Predictions of a model fitted to DFT for materials that may not exist

[ML-r²SCAN] Sr3Pt7Au2 (R-3m): shear modulus μ = 53 GPa